Compound & Space group & Functional & High-frequency dielectric constant \\
\hline
CaSrP2O7 & P-1 & ML-HSE & 2.6 \\